ML estimates for known or invented materials

Crystal, Symmetry, Functional, Predicted electronic band gap [eV]
La7O28Si8Ti, #1, ML-r2SCAN, 1.18